Estimates for ideal, clean interfaces

Q: What does estimated r2SCAN+rVV10 give for NbAs₂(201̄) on a Cs₂Se₃(110) substrate (remark: this method failed a lab check: work of separation)?
A: The work of separation is 0.62 J m⁻².

Task: estimate the estimated r2SCAN+rVV10 result for P63/mmc Tc(10-10) on I-42d AgAlSe2(110) (remark: this method failed a lab check: work of separation).
Answer: work of separation 2.15 J m⁻²

Task: estimate the estimated r2SCAN+rVV10 result for GaP(110) on a NaMgF₃(001) substrate.
Answer: work of separation 0.81 J m⁻²

Q: What does estimated r2SCAN+rVV10 give for hexagonal NbN(101̄0) on a Nb₂B₃(010) substrate?
A: The work of separation is 3.65 J m⁻².

Task: estimate the estimated r2SCAN+rVV10 result for NbRh₃(111) on a NdAlO₃(0001) substrate (remark: this method failed a lab check: work of separation).
Answer: work of separation 1.66 J m⁻²

Task: estimate the estimated r2SCAN+rVV10 result for Nb(100) on a Nb₃S₄(101̄0) substrate.
Answer: work of separation 3.06 J m⁻²

Task: estimate the estimated r2SCAN+rVV10 result for Ca₂Si(001) on a ferroelectric orthorhombic HfO₂(100) substrate.
Answer: work of separation 1.3 J m⁻²

Task: estimate the estimated r2SCAN+rVV10 result for GaF₃(101̄4) on an IrF₃(101̄4) substrate.
Answer: work of separation 2.74 J m⁻²